Estimated by a model fitted to DFT

ML-estimated HSE06 hybrid DFT predicts that the Lu-Si pair (Lu_W–Si_Se) in 2H-WSe2 has a binding energy (positive if they attract) (Lu_W(+1) + Si_Se(0) → Lu_W–Si_Se(+1)) of 1.25 eV. estimated HSE06 hybrid DFT gives Cd on Ga's site next to interstitial Li in β-Ga2O3 (C2/m) a binding energy (positive if they attract) (between neutral defects) of 3.89 eV. ML-HSE06 hybrid DFT predicts that the C-Li pair (C_i–Li_i) in diamond cubic Si (Fd-3m) (remark: shallow levels aren't counted) has a transition level above valence band (0/-1) of 1.05 eV. surrogate HSE06 hybrid DFT predicts that the complex formed by a Ge atom occupying a Zn lattice site and a vanadium interstitial defect in wurtzite ZnO (P6_3mc) has a binding energy (positive if they attract) (Ge_Zn(+2) + vanadium_i(+3) → Ge_Zn–vanadium_i(+5)) of -2.19 eV. ML-estimated HSE06 hybrid DFT predicts that Cl_i migration in bixbyite Y2O3 (1+ charge state) has a migration barrier of 1.81 eV. estimated HSE06 hybrid DFT gives the F-Li pair (F_O–Li_i) in low quartz (SiO2) (remark: shallow levels aren't counted) a transition level above valence band (0/-2) of 7.66 eV. surrogate HSE06 hybrid DFT gives Ba on Si's site next to Be on Si's site in 4H-SiC (P63mc) (remark: shallow levels aren't counted) a transition level above valence band (+1/0) of 0.47 eV. ML-HSE06 hybrid DFT predicts that the P-vacancy pair (P_O–V_Zr) in monoclinic ZrO2 (P2_1/c) has a binding energy (positive if they attract) (Fermi level at mid-gap) of 5.42 eV.